# Machine-learning estimates for known or invented materials

Calculations on CaPdGa2 [Cmcm] with ML-DFT (r2SCAN) yield a K0 of 70 GPa.
With ML-DFT (r2SCAN), we obtain for Sc3CdN [P-4m2] a K0 of 105 GPa.
Calculations on Pr(HCO2)3 [R3m] with ML-DFT (r2SCAN) yield a K0 of 80 GPa.
With ML-DFT (r2SCAN), we obtain for TiCoAl [Pnma] a K0 of 147 GPa.
With ML-DFT (r2SCAN), we obtain for HfMn2Al10 [Cmcm] a K0 of 100 GPa.
Calculations on Zr4FeCuP2 [Pm] with ML-DFT (r2SCAN) yield a K0 of 143 GPa.
With ML-r2SCAN+U, we obtain for Ca7La2Mn7O24 [P2/m] a K0 of 185 GPa.
With ML-DFT (r2SCAN), we obtain for Mg3Co4Mn [R-3m] a K0 of 92 GPa.
Calculations on Fr3BO3 [R-3c] with ML-DFT (r2SCAN) yield a K0 of 24 GPa.
Calculations on HfMg4Ti6VSn2Rh2 [P-6m2] with ML-DFT (r2SCAN) yield a K0 of 104 GPa.
Calculations on Ga9Ta3Mo8In4Si12 [Pm] with ML-DFT (r2SCAN) yield a K0 of 157 GPa.
With ML-DFT (PBEsol), we obtain for Mg6PdZn5 [P2/m] a K0 of 64 GPa.
Calculations on IrPdPt4 [C2/m] with ML-DFT (r2SCAN) yield a K0 of 270 GPa.
With ML-DFT (r2SCAN), we obtain for BaBeGa3Fe2Ru2 [P-6m2] a K0 of 90 GPa.
With ML-r2SCAN+U+rVV10, we obtain for TlVFe3SnSeO11 [P-1] a K0 of 53 GPa.
Calculations on SrGa4Al2 [Immm] with ML-DFT (r2SCAN) yield a K0 of 60 GPa.
With ML-DFT (r2SCAN), we obtain for Mo4N2H [P-3m1] a K0 of 325 GPa.
With ML-DFT (r2SCAN), we obtain for CaPtSb [P-6m2] a K0 of 76 GPa.
Calculations on CsTi2Ni6SbO13 [R-3c] with ML-DFT (r2SCAN) yield a K0 of 86 GPa.
Calculations on GeS [R-3m] with ML-DFT (r2SCAN) yield a K0 of 24 GPa.
With ML-DFT (r2SCAN), we obtain for LaPtIn [Pnma] a K0 of 93 GPa.
Calculations on Zr9Fe3Mo12Se2S24 [Pmmm] with ML-DFT (r2SCAN) yield a K0 of 89 GPa.
Calculations on In3AlBi4 [P-42m] with ML-r2SCAN+rVV10 yield a K0 of 39 GPa.
With ML-DFT (r2SCAN), we obtain for Ca4Pd3Ga [Pmm2] a K0 of 47 GPa.
Calculations on NiSi3 [Pnma] with ML-DFT (r2SCAN) yield a K0 of 137 GPa.
With ML-DFT (r2SCAN), we obtain for SrCuB8O14 [Pm] a K0 of 88 GPa.
Calculations on HfNbO4Br [P2221] with ML-DFT (r2SCAN) yield a K0 of 71 GPa.
With ML-DFT (r2SCAN), we obtain for ZnPtO3 [R-3] a K0 of 183 GPa.
With ML-DFT (r2SCAN), we obtain for Ru3Re2Bi2 [I4/mmm] a K0 of 69 GPa.
With ML-DFT (r2SCAN), we obtain for Sc2TiSi2 [P4/mbm] a K0 of 105 GPa.
Calculations on Cu2SnP2 [P-3m1] with ML-DFT (r2SCAN) yield a K0 of 92 GPa.
With ML-DFT (r2SCAN), we obtain for LaCu5Si [Cmcm] a K0 of 116 GPa.